Surrogate-model predictions

Task: estimate the ML-r2SCAN+rVV10 result for B2 TiTc(100) on hexagonal Ti₂AlC(0001).
Answer: W_sep 4.92 J m-2

Task: estimate the ML-r2SCAN+rVV10 result for P63/mcm Mn5Ge3(10-10) on P63/m Nb3Se4(10-10).
Answer: W_sep 1.43 J m-2

Q: What does ML-r2SCAN+rVV10 give for α-Ti₃AlC₂(0001) on hexagonal Zr₅Al₃C(101̄0)?
A: The W_sep is 3.6 J m-2.

Q: What does ML-r2SCAN+rVV10 give for R3m Ga3PO7(11-20) on Fm-3m NaI(100)?
A: The W_sep is 1.03 J m-2.

Task: estimate the ML-r2SCAN+rVV10 result for I41/amd Sn(110) on P63/mmc Sr(10-11).
Answer: W_sep 1.77 J m-2

Q: What does ML-r2SCAN+rVV10 give for cubic NbC(100) on cubic BeSe(100) (remark: this method failed a lab check: work of separation)?
A: The W_sep is 1.19 J m-2.

Q: What does ML-r2SCAN+rVV10 give for cubic Ca(100) on CrB-type TaB(111)?
A: The W_sep is 2.11 J m-2.

Q: What does ML-r2SCAN+rVV10 give for β-Mn-type Mo₃Al₂C(100) on tetragonal YB₄(001)?
A: The W_sep is 4.14 J m-2.

Q: What does ML-r2SCAN+rVV10 give for cubic Nb₃Ge(110) on hexagonal WN(101̄0)?
A: The W_sep is 3.39 J m-2.

Task: estimate the ML-r2SCAN+rVV10 result for cubic ScPt(111) on hcp Os(101̄0).
Answer: W_sep 4.02 J m-2

Q: What does ML-r2SCAN+rVV10 give for the TaN(001) (rock salt type)–K(110) interface (remark: this method has passed no lab check, and failed one on pairs that react)?
A: The W_sep is 0.68 J m-2.

Q: What does ML-r2SCAN+rVV10 give for β′-TaRu(101) on GaSe(0001) [P6₃/mmc] (remark: this method failed a lab check: work of separation)?
A: The W_sep is 0.9 J m-2.